Surrogate-model predictions

Formula; Method; Remark; Work of separation [J/m²]
tin(100) on NbIr₃(110); estimated r2SCAN+rVV10; -; 3.62
P42/mnm MoO2(101) on Pm-3m CsCl(110); estimated r2SCAN+rVV10; this method failed a lab check: work of separation; 0.62